formula  space group  case  method  remark  result
Al3Zn2Ba2  C2/m  -  ML-r2SCAN  -  free-carrier plasma frequency 3.47 eV
TiRh3/6H-SiC(0001) Schottky contact  -  -  ML-r2SCAN  -  γ_int 0.77 J/m²
bilayer ReO3F  -  -  ML-r²SCAN+rVV10  this method failed a lab check  separation energy per unit area 0.289 J/m²
a-Al2O3 covered by crystalline Ir3Ru  -  -  ML-r2SCAN  a learned potential made the glass; this method failed a lab check  effective work function 5.26 eV
NiPt5  C2/m  -  ML-r2SCAN  -  predicted energy band gap 0.00 eV
ZnCuFe4O8  R3m  -  ML-r²SCAN+U  -  rigidity modulus 64 GPa
HfSe2(0001) (P-3m1) with a HfIr3(100) (Pm-3m) overlayer  -  -  ML-r²SCAN+rVV10  this method failed a lab check  work of separation per unit area 1.55 J/m²
GaNaHg2F8  Cmmm  -  ML-r2SCAN  without LO-TO splitting  highest-frequency Γ mode without LO–TO splitting 529 cm-1
TaPd5In2  I4/mmm  -  ML-r2SCAN  -  free-carrier plasma frequency 3.46 eV
InC3O4  Cm  V_In defect  ML-r²SCAN with HSE06 band edges  further charges may be stable  (0/−) thermodynamic transition level above the valence band edge 1.15 eV
a-ZrO2 covered by RhTi  -  -  ML-r2SCAN  a learned potential made the glass; this method failed a lab check  effective work function 3.95 eV
VTaSrO6  P2_1/c  -  ML-HSE06  -  formation energy -2.91 eV/atom
Cu4K4OCl10  C2/c  -  ML-r²SCAN+U  -  predicted energy band gap 1.67 eV
Si3Hf  Pnma  (010) surface  ML-BEEF-vdW, on RPBE's structures  -  ΔE_CO* (BEEF-vdW) -0.84 eV
ZrC/InGaP2(001) Schottky contact  -  -  ML-r2SCAN  -  γ_int 0.03 J/m²
Cu2ZnSnS4(100) (I-4) covered by MnPt(001) (P4/mmm)  -  -  ML-r²SCAN+rVV10 with HSE06 band edges  this method failed a lab check  n-type barrier height 0.62 eV
CaYAu5Ga2  P4/mmm  (115) surface  ML-r2SCAN  -  E_surf 0.86 J/m²
P4/nmm AcOBr(001) on Pm-3m MgPd(100)  -  -  ML-r²SCAN+rVV10  this method failed a lab check  work of separation per unit area 0.69 J/m²
In(101)/CaTiO3(001)  -  -  ML-r²SCAN+rVV10  this method failed a lab check  interface separation energy 0.60 J/m²
SrPdF4  I4/mcm  Pd and Sr on each other's sites, charge: 0  ML-r2SCAN  -  swap energy ΔE_swap for two nearby atoms 2.45 eV
Ac2Sr2GeSe2S(100) surface  Pmma  -  ML-r²SCAN+rVV10  -  work function φ 2.88 eV
SiPOxNy glass (Si:P = 83:17, O:N = 64:36)  -  -  ML-r²SCAN with HSE06's shift  a learned potential made the glass; this method failed a lab check  predicted E_g (Tauc) 5.45 eV
BeTa4Si2As  I4/mcm  -  ML-PBEsol  -  rigidity modulus 124 GPa
Al4LaSr(10-11) surface  R-3m  -  ML-RPBE  -  N adsorption energy (RPBE) -1.09 eV
Ca4SmO(InO3)3  Cm  -  ML-r2SCAN  without LO-TO splitting  highest-frequency Γ mode without LO–TO splitting 638 cm-1
ZrLi4GeS5  C2/c  -  ML-r²SCAN+rVV10  -  rigidity modulus 37.1 GPa
SrCaSc2Sb2S2  I4/mmm  -  ML-r2SCAN  -  bulk modulus 60 GPa
interface of β-Ga1.5Al0.5O3 with β-Ga1.5In0.5O3, (010) orientation, at the in-plane lattice constant of β-In0.25Ga1.75O3  -  -  an ML model of a dielectric-dependent hybrid+SOC  this method failed a lab check  CBM of β-In0.5Ga1.5O3 relative to β-Al0.5Ga1.5O3 -0.84 eV
monoclinic strontium chromate(210) surface  -  from the bulk band edges  ML-r2SCAN  -  valence band maximum below the vacuum level 7.84 eV
Sn2Nb3N2  P-3m1  -  ML-r2SCAN  -  predicted energy band gap 0.00 eV
BGeSe3  P-31m  -  ML-rev-vdW-DF2  -  formation energy -0.15 eV/atom
Si0.82La0.07Sr0.07Al0.04O1.875 glass  -  -  ML-r2SCAN  a learned potential made the glass  per-atom formation energy -3.02 eV/atom